Estimates for ideal, clean interfaces

P63/mmc SrIn2P2(0001) on R-3m KTbS2(0001)
functional: estimated r²SCAN+rVV10
work per unit area to separate the interface into two free surfaces: 0.36 J m-2

RbErS2(10-14) with a CoSn2(110) overlayer
functional: estimated r²SCAN+rVV10
remark: this method failed a lab check: work of separation
work per unit area to separate the interface into two free surfaces: 0.66 J m-2

LuPO4(110) with a ThSe(100) overlayer
functional: estimated r²SCAN+rVV10
remark: this method failed a lab check: work of separation
work per unit area to separate the interface into two free surfaces: 0.78 J m-2

SrCN2(01-12) with a Nb(100) overlayer
functional: estimated r²SCAN+rVV10
remark: this method failed a lab check: work of separation
work per unit area to separate the interface into two free surfaces: 1.2 J m-2

MgAl2O4(110) with a Co2FeSi(110) overlayer
functional: estimated r²SCAN+rVV10
remark: this method failed a lab check: work of separation
work per unit area to separate the interface into two free surfaces: 1.67 J m-2

Ni2Si(100) with a ZrSiSe(001) overlayer
functional: estimated r²SCAN+rVV10
work per unit area to separate the interface into two free surfaces: 1.39 J m-2

Imm2 Cu2SnTe3(101) on Fm-3m LiI(111)
functional: estimated r²SCAN+rVV10
remark: this method failed a lab check: work of separation
work per unit area to separate the interface into two free surfaces: 0.28 J m-2

Pm-3m ScPt3(100) on Fm-3m CaS(100)
functional: estimated r²SCAN+rVV10
remark: this method failed a lab check: work of separation
work per unit area to separate the interface into two free surfaces: 1.64 J m-2

Fm-3m Rh(110) on Pbam Y4C5(010)
functional: estimated r²SCAN+rVV10
work per unit area to separate the interface into two free surfaces: 4.71 J m-2

KAlF4(001) with a Ca(111) overlayer
functional: estimated r²SCAN+rVV10
remark: this method failed a lab check: work of separation
work per unit area to separate the interface into two free surfaces: 0.07 J m-2

SrHfO3(101) with a KNbO3(100) overlayer
functional: estimated r²SCAN+rVV10
work per unit area to separate the interface into two free surfaces: 1.12 J m-2

Au(001) on LaPO4(001) (monazite structure)
functional: estimated r²SCAN+rVV10
remark: this method failed a lab check: a work of adhesion's change between two substrates
reversible work per unit area to separate the interface into two free surfaces: 0.67 J m-2

Pnma PbBr2(001) on P-3m1 Mg3Sb2(10-11)
functional: estimated r²SCAN+rVV10
work per unit area to separate the interface into two free surfaces: 0.55 J m-2

Mo(100) with a FeRh(111) overlayer
functional: estimated r²SCAN+rVV10
work per unit area to separate the interface into two free surfaces: 5.02 J m-2

Fm-3m ThN(110) on P42/mnm V8N(100)
functional: estimated r²SCAN+rVV10
work per unit area to separate the interface into two free surfaces: 3.23 J m-2

Fm-3m PtSn2(110) on I41/amd YSi2(101)
functional: estimated r²SCAN+rVV10
work per unit area to separate the interface into two free surfaces: 1.47 J m-2

In(001) with a Ba3SnO(100) overlayer
functional: estimated r²SCAN+rVV10
work per unit area to separate the interface into two free surfaces: 1.29 J m-2

In(001) with a Cu(100) overlayer
functional: estimated r²SCAN+rVV10
work per unit area to separate the interface into two free surfaces: 2.11 J m-2

monoclinic BiVO4(010) with a LaZn(110) overlayer
functional: estimated r²SCAN+rVV10
remark: this method failed a lab check: work of separation
work per unit area to separate the interface into two free surfaces: 2.14 J m-2

ThN(100) with a Ra(110) overlayer
functional: estimated r²SCAN+rVV10
work per unit area to separate the interface into two free surfaces: 0.71 J m-2

R-3c LaCuO3(11-20) on Fm-3m ZrB12(100)
functional: estimated r²SCAN+rVV10
work per unit area to separate the interface into two free surfaces: 3.75 J m-2

Mg3Sb2(10-11) with an IrO2(100) overlayer
functional: estimated r²SCAN+rVV10
remark: this method failed a lab check: work of separation
work per unit area to separate the interface into two free surfaces: 2.24 J m-2

MgGeN2(010) with a RbHoSe2(10-14) overlayer
functional: estimated r²SCAN+rVV10
work per unit area to separate the interface into two free surfaces: 0.78 J m-2

CuBS2(110) with a Pt(111) overlayer
functional: estimated r²SCAN+rVV10
remark: this method failed a lab check: work of separation
work per unit area to separate the interface into two free surfaces: 1.73 J m-2

Sc2Si2O7(110) with a body-centered cubic W(110) overlayer
functional: estimated r²SCAN+rVV10
remark: this method failed a lab check: work of separation
work per unit area to separate the interface into two free surfaces: 1.39 J m-2

NdZn(100) with a TiSi(110) overlayer
functional: estimated r²SCAN+rVV10
work per unit area to separate the interface into two free surfaces: 2.57 J m-2

In(101)/ε-TaN-structured TaN(10−11) interface
functional: estimated r²SCAN+rVV10
remark: this method has passed no lab check, and failed one on pairs that react
reversible work per unit area to separate the interface into two free surfaces: 1.68 J m-2

P63/mmc Cr2AlC(10-10) on Fm-3m CaSe(100)
functional: estimated r²SCAN+rVV10
remark: this method failed a lab check: work of separation
work per unit area to separate the interface into two free surfaces: 0.48 J m-2

LaPb3(111) with an Ag(100) overlayer
functional: estimated r²SCAN+rVV10
work per unit area to separate the interface into two free surfaces: 1.57 J m-2

Se(10-10) with an Y6WO12(10-11) overlayer
functional: estimated r²SCAN+rVV10
work per unit area to separate the interface into two free surfaces: 0.77 J m-2

SrTl(111) with a Fe3Al(110) overlayer
functional: estimated r²SCAN+rVV10
work per unit area to separate the interface into two free surfaces: 1.86 J m-2

Ce(111)/Ti5Si3(10−10) interface
functional: estimated r²SCAN+rVV10
remark: this method has passed no lab check, and failed one on pairs that react
reversible work per unit area to separate the interface into two free surfaces: 2.77 J m-2